amorphous Sb21Ge19Si4Te56 by an ML model of a learned potential → ρ_mass 5.59 g/cm3
amorphous Al82Se10Ta8 oxide by an ML model of a learned potential → ρ_mass 3.66 g/cm3
amorphous Ge70Y30 oxide by an ML model of a learned potential → ρ_mass 4.07 g/cm3
As42S43Se15 glass by an ML model of a learned potential → ρ_mass 3.36 g/cm3
amorphous Sb38Se48Te14 by an ML model of a learned potential → ρ_mass 5.35 g/cm3
Si0.95Sc0.05O1.158N0.545 glass by an ML model of a learned potential → ρ_mass 2.60 g/cm3
Sb29Si15As5Se19S32 glass by an ML model of a learned potential → ρ_mass 3.73 g/cm3
34.6Al2O3-46.2SiO2-19.2La2O3 glass (mol%) by an ML model of a learned potential → ρ_mass 3.71 g/cm3
Al0.52Ti0.39Ta0.09O1.027N0.506 glass by an ML model of a learned potential → ρ_mass 4.28 g/cm3
As40Si12Se48 glass by an ML model of a learned potential → ρ_mass 3.84 g/cm3
Sb19Ge7Si3Te71 glass by an ML model of a learned potential → ρ_mass 5.73 g/cm3
As12Si5Se83 glass by an ML model of a learned potential → ρ_mass 3.98 g/cm3
52MgO-36SiO2-12TiO2 glass (mol%) by an ML model of a learned potential → ρ_mass 2.85 g/cm3
amorphous Sb13Si3Te62S22 by an ML model of a learned potential → ρ_mass 5.18 g/cm3
amorphous Y52Sb48 oxynitride with 23% N by an ML model of a learned potential → ρ_mass 5.14 g/cm3
Si32Sb13S55 glass by an ML model of a learned potential → ρ_mass 2.19 g/cm3
62.1SiO2-21.4Ta2O5-16.6La2O3 glass (mol%) by an ML model of a learned potential → ρ_mass 4.99 g/cm3
Al0.44Si0.4La0.16O1.504N0.131 glass by an ML model of a learned potential → ρ_mass 3.35 g/cm3
As55Ga7Sb38 glass by an ML model of a learned potential → ρ_mass 5.39 g/cm3
54SiO2-46MgO glass (mol%) by an ML model of a learned potential → ρ_mass 2.56 g/cm3
60.8SrO-29.9SiO2-6.2TiO2-3.1Al2O3 glass (mol%) by an ML model of a learned potential → ρ_mass 3.86 g/cm3
39.1Al2O3-49.6SiO2-11.3Ta2O5 glass (mol%) by an ML model of a learned potential → ρ_mass 3.43 g/cm3
As32Ga9Se59 glass by an ML model of a learned potential → ρ_mass 4.37 g/cm3
As48Ge11Se20Te21 glass by an ML model of a learned potential → ρ_mass 4.73 g/cm3
amorphous S67Mg22La11 oxide by an ML model of a learned potential → ρ_mass 3.21 g/cm3
amorphous Si46Ta31La23 oxide by an ML model of a learned potential → ρ_mass 4.93 g/cm3
66.7GeO2-26.7Sc2O3-6.7Ta2O5 glass (mol%) by an ML model of a learned potential → ρ_mass 4.21 g/cm3
74.7TeO2-9.9Sc2O3-15.4MgO glass (mol%) by an ML model of a learned potential → ρ_mass 4.44 g/cm3
Ta0.47Si0.44La0.09O1.164N0.684 glass by an ML model of a learned potential → ρ_mass 5.72 g/cm3
As36Se64 glass by an ML model of a learned potential → ρ_mass 4.23 g/cm3
amorphous Al52Si48 oxynitride with 11% N by an ML model of a learned potential → ρ_mass 2.63 g/cm3
Si0.78Sc0.22O1.569N0.214 glass by an ML model of a learned potential → ρ_mass 2.59 g/cm3